# Output of a DFT surrogate for real and hypothetical materials (not first-principles results)

SrLiGe2Se2S2 (space group P1)
functional: ML-r²SCAN and r²SCAN+rVV10
optical dielectric constant: 6.62

amorphous Sb36Ga15Se49
functional: ML-r²SCAN+D3
remark: a learned potential made the glass
estimated band gap E_g excluding band-tail states: 1.36 eV

orthorhombic Au₄Pd₄Sn₅Zn₁₅Sr (space group Imm2)
functional: ML-r2SCAN meta-GGA
bulk modulus B_0: 95 GPa

cubic N₂H₈TiCl₆ (space group Fm3̄m)
functional: ML-r²SCAN+rVV10
m_e*: 4.6 m_0